Values estimated by a neural network (not first-principles results):

formula & method & remark & formation energy [eV/atom] \\
\hline
a-Ge-B-Si-O-N (cation ratio Ge:B:Si = 61:26:13, N/(N+O) = 0.45) & ML-r2SCAN+rVV10 & a learned potential made the glass & -1.33 \\
a-B$_{0.62}$Ti$_{0.21}$Al$_{0.17}$O$_{x}$ & ML-r2SCAN+rVV10 & a learned potential made the glass & -2.79 \\
a-Te$_{0.63}$Nb$_{0.37}$O$_{x}$ & ML-r2SCAN+rVV10 & a learned potential made the glass & -1.79 \\
amorphous Ti78Y22 & ML-r²SCAN & a learned potential made the glass & 0.19 \\
a-Bi$_{0.46}$Ti$_{0.32}$Sc$_{0.22}$O$_{x}$ & ML-r2SCAN+rVV10 & a learned potential made the glass & -2.57 \\
amorphous Si38Ge13As49 & ML-r2SCAN+rVV10 & a learned potential made the glass & 0.02 \\
amorphous Ga92Zr8 oxynitride with 20% N & ML-r2SCAN+rVV10 & a learned potential made the glass & -1.83 \\
amorphous Si58La42 oxynitride with 40% N & ML-r2SCAN+rVV10 & a learned potential made the glass & -2.56 \\